Estimated by a model fitted to DFT

surrogate r2SCAN+rVV10 run on I4/mmm NbGa3(101) on P4/mbm Hf3Si2(110) finished: work of separation = 4.5 J/m²